| Crystal | Symmetry | System | Functional | Remark | Result |
|---|---|---|---|---|---|
| B5H11 | P21/c | H vacancy | ML-r²SCAN with HSE06 band edges | further charges may be stable | (+/0) defect level above the top of the valence band 2.69 eV |
| Cs3BSe3 | P21/m | (001) surface | ML-r²SCAN+rVV10 | - | ionisation energy 3.47 eV |
| largely disordered Pb3Al on amorphous Al2O3 with 7 O/nm² between them | - | - | ML-DFT (r2SCAN) | a learned potential made the glass | work per unit area to separate the interface without relaxation 3.04 J/m^2 |
| PdS2 | P21/c | - | ML-r²SCAN+rVV10 | without LO-TO splitting | highest Γ-point phonon frequency 484 cm⁻¹ |
| HfGeO4 | I41/amd | carriers: holes | ML-HSE06 with spin-orbit coupling where it matters, averaged at 300 K, over all directions | - | avg. m_h* at the HSE06 level 2.59 m_0 |
| Ra6Nb5S17 | P1 | - | ML-r²SCAN+rVV10 | - | formation energy per atom -1.76 eV atom⁻¹ |
| a-SiO2/a-HfO2 heterostructure with a ternary oxide interlayer of 75 cation% Yb and 25 cation% Ti | - | - | ML-DFT (r2SCAN) | a learned potential made the glass; this method failed a lab check; the HfO2 is largely crystalline | threshold voltage shift ΔV_th -0.153 V |
| film of Al3Sc(111) on CoSi2(110) | - | - | ML-r²SCAN+rVV10 | this method failed a lab check | reversible work per unit area to separate the interface into two free surfaces 2.97 J/m^2 |
| amorphous Al0.8B0.2O0.91N0.39 on 4H-SiC | - | - | ML-r²SCAN with hybrid band edges | a learned potential made the glass; this method failed a lab check | E_c(Al0.8B0.2O0.91N0.39) - E_c(4H-SiC) 1.05 eV |
| film of CoAl(110) on NaCl(110) | - | - | ML-r²SCAN+rVV10 | this method failed a lab check | reversible work per unit area to separate the interface into two free surfaces 0.47 J/m^2 |
| ZrFe6Ag6 (001) surface | P4/mmm | - | ML-DFT (r2SCAN) | - | γ_surf 0.94 J/m^2 |
| La2Pt | P-3m1 | - | ML-HSE06+D3 | - | predicted VBM–CBM gap 0.00 eV |